Learned estimates of DFT results for materials that may not exist.

ML-HSE06 with spin–orbit coupling predicts that the junction between AlSb₀.₉₃₇₅As₀.₀₆₂₅ and ZnTe, pseudomorphic on HgTe(001) (remark: this method failed a lab check) has a CBO (second layer relative to the first layer) of 0.0 eV. ML-DFT-r2SCAN predicts that AcYSeSO (P1̄, triclinic) has a CBM effective mass of 0.8 m_e.